Estimated by a model fitted to DFT

NiGe(001)/Bi2Ru2O7(100) by ML-predicted r²SCAN+rVV10 → work of separation (WoS) 2.35 J m⁻²
In2O3(110)/cubic HfO2(110) by ML-predicted r²SCAN+rVV10 → work of separation (WoS) 2.98 J m⁻²
IrO2(100)/SrSe(100) by ML-predicted r²SCAN+rVV10 (remark: this method failed a lab check: work of separation) → work of separation (WoS) 0.99 J m⁻²
PrHg(110)/Ge2Sb2Te5(0001) by ML-predicted r²SCAN+rVV10 (remark: this method failed a lab check: work of separation) → work of separation (WoS) 1.39 J m⁻²
Pm-3m HfRu(110) on Aem2 Bi2TeO5(100) by ML-predicted r²SCAN+rVV10 (remark: this method failed a lab check: work of separation) → work of separation (WoS) 2.69 J m⁻²
I-4 Cu2ZnGeTe4(001) on P4/nmm CaHCl(001) by ML-predicted r²SCAN+rVV10 → work of separation (WoS) 0.25 J m⁻²
P63/mmc TiSe(10-10) on Pnma IrSi(101) by ML-predicted r²SCAN+rVV10 → work of separation (WoS) 1.7 J m⁻²
RbTmO2(0001)/YTaO4(010) by ML-predicted r²SCAN+rVV10 → work of separation (WoS) 0.27 J m⁻²
Ba3P4(010)/BaO(100) by ML-predicted r²SCAN+rVV10 → work of separation (WoS) 0.49 J m⁻²
FePt(001)/Hf5Ge3(10-10) by ML-predicted r²SCAN+rVV10 → work of separation (WoS) 4.74 J m⁻²
P-6m2 MoP(10-10) on P4/mmm TiAl(001) by ML-predicted r²SCAN+rVV10 → work of separation (WoS) 4.98 J m⁻²
F-43m AlSb(100) on Fm-3m CaSe(100) by ML-predicted r²SCAN+rVV10 → work of separation (WoS) 0.71 J m⁻²
Ti2AlN(0001)/InI(111) by ML-predicted r²SCAN+rVV10 (remark: this method failed a lab check: work of separation) → work of separation (WoS) 1.82 J m⁻²
SrMg2Bi2(0001)/Y6WO12(10-11) by ML-predicted r²SCAN+rVV10 → work of separation (WoS) 1.56 J m⁻²
MoP(10-11)/CaCN2(01-12) by ML-predicted r²SCAN+rVV10 (remark: this method failed a lab check: work of separation) → work of separation (WoS) 0.95 J m⁻²
F-43m CdS(110) on I-42d ZnSnP2(101) by ML-predicted r²SCAN+rVV10 → work of separation (WoS) 0.85 J m⁻²